the SrAl4O7(100)/KCl(110) heterojunction was studied in ML-r²SCAN+rVV10 with HSE06 band edges, where its hole barrier from SrAl4O7 into KCl equals 0.53 eV.